Estimates, from a fitted model

For each compound: ML-estimated band gap [eV]; ML-estimated average atomic volume [Å^3]; ML-estimated static relative permittivity; ML-estimated total thermal conductivity [W/(m K)]; ML-estimated optical dielectric constant
Sr3Te2WO10 3.65, 15.87, 13, 1.14, 3.7
Ba0.12Pb0.28Ca0.3Sr0.3MoO4 3.56, 14.40, 13, 1.91, 4.1
Zn0.97Ni0.03S 3.51, 19.73, 9, 11.1, 5.2
BaCa$_{5}$Si$_{3}$O$_{12}$ 6.77, 13.10, 12, 2.52, 3.1
FeBrO 2.30, 18.41, 10, 6.9, 5.3
Cd0.1Mg0.9O (Fm-3m) 5.87, 9.75, 11, 8.1, 3.2
SnPb2O3 1.35, 19.18, 20, 2.61, 6.9
ZnSn0.85Hf0.15O3 3.89, 11.27, 17, 4.27, 4.0
barium titanium nitride (BaTiN2) 1.64, 16.19, 25, 5.4, 7.0
LiBiI4O12 3.55, 15.00, 17, 0.90, 4.4
Sr3Ta2ZnO9 4.47, 12.89, 32, 2.32, 4.1
P$_{1.9}$As$_{0.1}$S$_{3}$ 2.89, 23.4, 7.9, 1.98, 5.7
rubidium samarium dysprosium telluride (Rb3Sm2DyTe6) 2.08, 37.6, 12, 1.11, 6.0
Ge0.26Sn0.74O2 3.84, 11.16, 13, 35.2, 3.9
Rb$_{5}$BiS$_{3}$Br$_{2}$ 2.36, 36.1, 7.7, 0.463, 3.4
NaPrCoS$_{3}$ 1.37, 21.7, 14, 1.31, 6.0
RbCdB$_{2.55}$Fe$_{0.45}$O$_{6}$ 2.84, 12.89, 7.1, 2.35, 2.8
CrInSeO$_{6}$ 2.80, 11.19, 12, 4.91, 4.1
potassium cobalt cerium oxide (K2CoCe2O6) 2.14, 15.22, 15, 2.79, 4.2
Si$_{3}$AsP$_{2}$ 1.73, 21.1, 10, 15.2, 9
TlNbS3 0.87, 23.0, 32, 0.93, 9
EuRh$_{0.75}$B$_{0.25}$O$_{3}$ 1.48, 11.68, 16, 3.92, 6.7
K2ZrBr2Cl4 3.69, 29.8, 9, 0.77, 3.0
BaAsAlS 2.04, 26.5, 14, 2.34, 6.4
La2Zr1.72Ce0.28O7 4.25, 14.17, 28, 2.42, 4.4
Ce$_{3}$Al$_{5}$Te$_{12}$ 1.29, 31.9, 14, 0.92, 7.7
Ba$_{2}$SnTe$_{2}$Se$_{2}$ 1.26, 35.2, 13, 0.68, 6.4
Ag2ZnSn0.9Ge0.1S4 2.00, 22.7, 9, 0.91, 6.1
Ba1.98NiHg0.02WO6 3.20, 13.11, 17, 3.48, 4.5
GaAsSZn 2.12, 21.3, 11, 8.9, 7.6
Na2Cu2SnS4 1.68, 20.6, 12, 1.13, 6.0
Er$_{2}$ZnS$_{4}$ 2.84, 23.3, 12, 2.91, 5.3